Estimates for ideal, clean interfaces

{"compound": "Rh(001) on top of rutile-structured SiO2(100)", "method": "ML-estimated r2SCAN+rVV10", "remark": "this method failed a lab check: a work of adhesion's change between two substrates", "reversible work per unit area to separate the interface into two free surfaces [J m-2]": 0.5}
{"compound": "cubic C(100) covered by half-Heusler VFeSb(100)", "method": "ML-estimated r2SCAN+rVV10", "work per unit area to separate the interface into two free surfaces [J m-2]": 3.8}